Q: What does ML-hybrid DFT (HSE06) give for CaGa2SnAs4 [I-42m]?
A: The estimated electronic band gap is 0.68 eV.

Q: What does ML-r2SCAN+rVV10 with HSE06 band edges give for monolayer BiOBr supported on graphite (remark: this method failed a lab check)?
A: The Schottky barrier height for electrons is -0.17 eV.

Q: What does ML-r2SCAN+rVV10 with HSE06 band edges give for antisite silicon on the magnesium sublattice (SiMg) in GaMgSiAs₃ [Cc] (growth conditions giving the lowest defect formation energy) (remark: further charges may be stable)?
A: The formation energy with the Fermi level at midgap is 1.55 eV.

Task: estimate the ML-DFT (r2SCAN) result for IrMnS₃ [R3̄].
Answer: ħω_p 1.38 eV

Task: estimate the ML-DFT (r2SCAN) result for amorphous Hf-Y-Te-O (cation ratio Hf:Y:Te = 70:22:8) (remark: a learned potential made the glass).
Answer: static relative permittivity εr 19.1

Q: What does ML-r2SCAN+rVV10 give for La₈Ge₃Te₄S [R3̄m]?
A: The formation energy per atom is -1.69 eV/atom.

Task: estimate the ML-DFT (r2SCAN) result for a neutral Zn vacancy in MgZn2Sn [P4/mmm] (Zn-rich).
Answer: formation enthalpy -0.24 eV

Q: What does ML-DFT (r2SCAN) give for Ni₃NaH₆ [C2/m]?
A: The estimated electronic band gap is 0.00 eV.

Q: What does ML-DFT (r2SCAN) give for Co3V on amorphous ZrO2 (remark: a learned potential made the glass)?
A: The rigid work of separation is 2.64 J m⁻².

Q: What does ML-DFT (r2SCAN) give for the (10-3) surface of ZnC4N2H4I2 [P21/m]?
A: The ionization potential (IP) is 5.95 eV.

Task: estimate the ML-DFT (r2SCAN) result for HgKF₃ [Pm3̄m].
Answer: high-frequency relative permittivity 2.75

Q: What does ML-HSE06+D3 give for CsGaSe2 [I-42d]?
A: The estimated electronic band gap is 3.08 eV.

Q: What does ML-DFT (r2SCAN) give for amorphous La34Y34Si32 oxynitride with 19% N (remark: a learned potential made the glass)?
A: The estimated Eg including tail states is 3.30 eV.

Task: estimate the ML-DFT (r2SCAN) result for amorphous nickel-iron-magnesium-boron (44 at.% Ni, 40 at.% Fe, 6 at.% Mg and 10 at.% B) (remark: a learned potential made the glass; the modulus is about 15% above a fully relaxed glass's).
Answer: tensile modulus 129 GPa

Q: What does ML-r2SCAN+rVV10 give for amorphous Si-Zn-Zr-O (cation ratio Si:Zn:Zr = 56:38:6) (remark: a learned potential made the glass)?
A: The mass density is 3.39 g cm⁻³.

Task: estimate the ML-DFT (r2SCAN) result for RhIrAl₂Sr₂O₁₀ [Fdd2].
Answer: electronic dielectric permittivity εel (r2SCAN meta-GGA) 7.75